Estimates, from a fitted model

Table. ML-estimated Debye temperature θ_D [kelvins].
NaBi3S5 = 200
SmAl8Pd4 = 410
As2Pt4Se (P42/mnm) = 190
Fe0.9Ga0.1 (Im-3m, cubic) = 410
NbPt = 360
ScCoC2 = 610
LuNi13 (Fm-3c, cubic) = 410
Tb3Si4Ni29B10 = 430